# Machine-learning estimates for real and hypothetical materials

[ML-r2SCAN+rVV10 and r2SCAN] MgSb4Sr4Zn [Cmc21, orthorhombic]: absolute infrared intensity of the most intense band = 359 km/mol
[ML-r2SCAN+U and HSE06] AsO6Sr2Y [C2/m, monoclinic]: absolute infrared intensity of the most intense band = 1317 km/mol
[ML-r2SCAN+rVV10 and r2SCAN] F2Pb [Pnma, orthorhombic]: absolute infrared intensity of the most intense band = 264 km/mol
[ML-r2SCAN meta-GGA] Sc2W2O9 [Pbcn]: absolute infrared intensity of the most intense band = 2434 km/mol
[ML-r2SCAN meta-GGA] B2BaC2 [I4/mcm, tetragonal]: absolute infrared intensity of the most intense band = 8702 km/mol
[ML-r2SCAN meta-GGA] Li8Y2ZrO11 [Cm]: absolute infrared intensity of the most intense band = 1812 km/mol
[ML-r2SCAN+U and HSE06] Ba2LaMoO6 [C2/m, monoclinic]: absolute infrared intensity of the most intense band = 2215 km/mol
[ML-r2SCAN+rVV10 and r2SCAN] Cl6LiRb2Y [C2/c, monoclinic]: absolute infrared intensity of the most intense band = 361 km/mol
[ML-r2SCAN meta-GGA] Ca2ClN [R-3m, rhombohedral]: absolute infrared intensity of the most intense band = 1943 km/mol
[ML-r2SCAN meta-GGA] O7Sc3Ta [Pm, monoclinic]: absolute infrared intensity of the most intense band = 1603 km/mol
[ML-r2SCAN meta-GGA] ThOSe [P4/nmm]: absolute infrared intensity of the most intense band = 1303 km/mol
[ML-r2SCAN meta-GGA] SrLaTi2ClF12 [P4/nmm]: absolute infrared intensity of the most intense band = 2390 km/mol